Machine-learning estimates, not calculations

We ran ML-predicted r²SCAN+rVV10 on Fm-3m Pb(111) on P21212 Pd7Se4(110) and found that its interface separation energy is 1.86 J m⁻².

When TmAu (100) grown on Pb3O4 (100) is calculated with ML-predicted r²SCAN+rVV10 (remark: this method failed a lab check: work of separation), the interface separation energy is 3.85 J m⁻².

When Nb (110) grown on BaNb4O6 (001) is calculated with ML-predicted r²SCAN+rVV10, the interface separation energy is 2.3 J m⁻².

We ran ML-predicted r²SCAN+rVV10 on Co (0001)/B-ended TaB2 (0001) (remark: this method has passed no lab check, and failed one on pairs that react) and found that its work of interfacial separation per unit area is 4.39 J m⁻².

When Zr (10-10) grown on PtCoO2 (01-12) is calculated with ML-predicted r²SCAN+rVV10, the interface separation energy is 4.36 J m⁻².

We ran ML-predicted r²SCAN+rVV10 on I-42m Cu2CdGeTe4(103) on R-3m Ba3Nb2O8(01-15) and found that its interface separation energy is 0.61 J m⁻².

We ran ML-predicted r²SCAN+rVV10 on V (110)/diamond-structured C (001) (remark: this method failed its lab check) and found that its work of interfacial separation per unit area is 5.22 J m⁻².

When RhSi (100) grown on YNiBi (110) is calculated with ML-predicted r²SCAN+rVV10 (remark: this method failed a lab check: work of separation), the interface separation energy is 2.14 J m⁻².